Estimates, from a fitted model

Columns: ML-estimated cell parameter c [angstroms]; ML-estimated temperature of fusion [K]; ML-estimated enthalpy of formation ΔH_f [eV/atom]
P63/mmc HfInTaC: 15.7 2400 -0.63
P63/mmc CaNi3Sn2: 6.5 1400 -0.39
P-6 Ba2Cu9P7Pd3: 5.5 1300 -0.47
P-4 Ag3CuIn3.97Ga0.03Te8: 12.6 1000 -0.30
P4/mnc Pr2Re3As5: 6.0 1900 -0.62
P63/mmc HfS: 5.4 2500 -1.58
P63/mmc Sr3AsN: 8.4 1700 -1.06
I41/amd HoNbS4: 9.6 1700 -1.55
P6/m Ce7Ni1.76Ge6.24In6: 6.0 1400 -0.73
R-3m Br2La2Te: 24.6 1300 -1.98
R-3 SrFeSnSb3O12: 16.0 1500 -1.90
P-3m1 BaMg5Bi4: 8.8 1100 -0.52
I4/mmm SrMgBi2: 14.8 1100 -0.68
P-62m EuAlSn: 7.0 1400 -0.63
P63/mmc RePd: 4.38 2300 -0.05
R-3c La0.13Pb0.87MnO3: 11.4 1400 -1.81
P3 In6HgSn2S14: 11.8 1200 -0.63
I4/mmm LaCu2Bi2Se2O4: 22.3 1300 -1.50
P4/nbm K2BaV4O12: 7.2 1100 -2.57
P42/mmc LiIn2Pd: 5.8 1100 -0.55
P63mc YAlAu: 4.79 1700 -0.82
R-3c Cs3RbCdCl6: 18.3 860 -2.07
P4/ncc BaAl4Ir2: 8.6 1800 -0.75
P6322 CsP11Nb6: 8.3 1800 -0.73
P4/mmm AlAsZr5: 5.5 1900 -0.65
I4/mmm Fe18Si3AsS16: 8.2 1300 -0.52
P63mc Mn3DyO4: 7.8 1900 -2.49
I-42m Cu2CdGe0.73Sn0.27Se4: 11.4 1000 -0.41
R-3m Ag6H24Li2MnO36W6: 14.8 680 -1.36
I4/mmm In0.92Pb0.08: 5.4 410 -0.04
P4/nmm SmCuSF: 8.5 1600 -2.37
P-6c2 SrSn(SiO3)3: 9.3 1900 -2.96